A fitted model's guesses

| Crystal | Method | Result |
|---|---|---|
| monoclinic CaGa4O7 (100)/tetragonal GeO2 (110) junction | ML-r2SCAN+rVV10 with HSE06 band edges | valence band offset ΔEv (positive if lower in GeO2) 0.57 eV |
| Fm-3m KCl(100) on P42/mmc PtS(110) | ML-r2SCAN+rVV10 with HSE06 band edges | valence band offset ΔEv (positive if lower in PtS) -3.06 eV |